Estimated by a model fitted to DFT

HfO2 (Pca21), Ca on Hf's site next to Sc on Hf's site; surrogate HSE06 (remark: shallow levels aren't counted); energy of the -1/-3 transition below the conduction band bottom: 4.55 eV